Neither calculated nor measured, every value below is a machine-learned model's estimate of what the named method would find. Some random noise has been added.

Our ML-HSE06 estimate of the association energy (energy released on pairing, with all species neutral) for monolayer WS2 containing Cu at a site normally held by W and substitutional Sb on the W site as nearest neighbours is about 1.4 eV.
If you need the neutral-state binding energy for the Sb_As substitutional defect paired with the Ti-on-Ga substitution at nearest-neighbour distance in In0.5Ga0.5As, with In and Ga in alternate (001) planes (the real alloy is mostly random), ML-HSE06 gives 0.37 eV.
If you need the interface segregation energy (lowest-energy interface site minus semiconductor bulk site) for the B_Si substitutional defect sitting between the Hf3Si2 film and the Si(001) surface (remark: an idealized interface), ML-r2SCAN gives -1.4 eV.
The ML-HSE06 result for the binding energy of substitutional Pd on the Ge site and Co occupying one Si site on neighbouring sites in SiGe, ordered as zinc blende (the real alloy is random) (remark: all defects neutral) is 0.30 eV.
Estimated complex binding energy (sum of the two neutral formation energies minus that of the neutral pair) for a complex of an interstitial Zn atom and an interstitial Sc atom at nearest-neighbour separation in SiGe, ordered as zinc blende (the real alloy is random) (ML-HSE06): 0.74 eV.
